Formula	Symmetry	System	Method	Remark	Result
SrMnO3(111)/Bi2In4S9(100) interface	-	-	ML-r2SCAN+rVV10	this method failed a lab check	work of separation 0.99 J/m²
WN(0001) on top of orthorhombic perovskite BaTiO3(100)	-	-	ML-r2SCAN+rVV10 with HSE06 band edges	this method failed a lab check	Schottky barrier height for electrons 0.41 eV
glassy SiAlLuSrON (24.9 at.% Si, 6.9 at.% Al, 6.1 at.% Lu, 2.9 at.% Sr, 33.2 at.% O and 26 at.% N)	-	-	ML-r2SCAN+rVV10	a learned potential made the glass	density (d) 3.99 g/cm^3
La24Fe4Co8Ni(001) surface	Cmcm	-	ML-DFT (r2SCAN)	-	workfunction 2.64 eV
glassy aluminum titanium strontium oxide (Ti/(Al+Ti+Sr) = 0.25, Sr/(Al+Ti+Sr) = 0.24)	-	-	ML-r2SCAN+rVV10	a learned potential made the glass	density (d) 3.59 g/cm^3
Rh	Fm-3m	dilute As solute	ML-DFT (r2SCAN)	-	solution enthalpy referenced to the pure solute element -0.21 eV
Mg5InGa9Te20	P1	(-243) surface	ML-r2SCAN+rVV10	-	γ_surf 0.49 J/m²
magnesium metasilicate	P-1	Si_Mg–Mg_Si double antisite, charge: 0	ML-DFT (r2SCAN)	-	site-exchange energy for two neighboring atoms 3.27 eV
crystalline HfZrN2 gate electrode on ZrO2	-	-	ML-DFT (r2SCAN)	a learned potential made the glass	ideal work of separation with unrelaxed surfaces 2.41 J/m²
Zr(0001)/single-layer HfS2 contact	-	-	ML-r2SCAN+rVV10	-	work of separation without relaxation 2.89 J/m²
La2P2Se6(100) surface	P2_1/c	-	ML-DFT (r2SCAN)	-	ionization potential (IP) 5.51 eV
Hf2Zr3PaRe6W2	P3m1	-	ML-DFT (r2SCAN)	-	modulus of elasticity in shear 69 GPa
MgSc2V2O8	C2	O vacancy hopping, ion charge: -2, path: the easiest	ML-HSE06 on a learned potential's paths	-	migration barrier E_m 0.52 eV
Nb3Al4Ga5Ni6(110) surface	Fm-3m	-	ML-DFT (r2SCAN)	-	workfunction 4.52 eV
iron aluminate	I4_1/amd	-	ML-r2SCAN+U and HSE06	-	static dielectric constant ε_0 10.9
Sr2PdZn4In3	P-4m2	-	ML-DFT (r2SCAN)	-	bulk elastic modulus 56 GPa
CaPd4Au3(201) surface	Pmma	-	ML-DFT (r2SCAN)	-	γ_surf 1.16 J/m²
ZrTe2/single-layer InSe contact	-	-	ML-r2SCAN+rVV10 with HSE06 band edges	this method failed a lab check	Schottky barrier height for electrons 0.95 eV
La15Ce3NiN16	C2/m	-	ML-DFT (r2SCAN)	-	E_f -1.45 eV atom⁻¹
Li3B7O12	P-1	Cl incorporated on the O sublattice, in the growth that favours it most	ML-r2SCAN with HSE06 band edges	further charges may be stable	energy of defect formation with the Fermi level at the gap centre 1.97 eV
HfNbCAs	P-3m1	-	ML-DFT (r2SCAN)	-	E_f -0.95 eV atom⁻¹
Pm-3m TmTl(110) on Pnma TaVO5(100)	-	-	ML-r2SCAN+rVV10	this method failed a lab check	work of separation 2.11 J/m²
crystalline MoWC2 gate electrode on HfSiO4, with 4.5 interfacial O atoms per nm²	-	-	ML-DFT (r2SCAN)	a learned potential made the glass; this method failed a lab check	gate electrode EWF 4.74 eV
crystalline Zr3TaN4 on amorphous ZrO2	-	-	ML-DFT (r2SCAN)	a learned potential made the glass; this method failed a lab check	gate electrode EWF 3.73 eV
Mg(0001)/single-layer PtS2 contact	-	-	ML-r2SCAN+rVV10	-	work of separation without relaxation 2.00 J/m²
interface of Ga0.5In0.5As with Al0.9375Ga0.0625As0.75Sb0.25, strained to GaAs (001)	-	-	ML-HSE06 with spin–orbit coupling	this method failed a lab check	valence band offset E_v(In0.5Ga0.5As) − E_v(Al0.9375Ga0.0625As0.75Sb0.25) 0.22 eV
YAgNb2Se6 homobilayer	-	-	ML-r2SCAN+rVV10	this method failed a lab check	work of separation 0.349 J/m²
In2O3	R-3c	Cr on In's site	ML-r2SCAN with HSE06 band edges	further charges may be stable	(1+/0) level relative to the valence band maximum 1.73 eV
P6/mmm TaB2(10-12) on I41/amd TbPO4(110)	-	-	ML-r2SCAN+rVV10 with HSE06 band edges	this method failed a lab check; 4f levels left out	Schottky barrier height for electrons 2.87 eV
GaAl4N5	P63mc	-	ML-DFT (r2SCAN)	-	static dielectric constant ε_0 8.4
Ti3Ir gate electrode on HfO2	-	-	ML-DFT (r2SCAN)	a learned potential made the glass	ideal work of separation with unrelaxed surfaces 3.78 J/m²
Sr2PdSnO6	P2_1/c	-	ML-DFT (r2SCAN)	-	modulus of elasticity in shear 73 GPa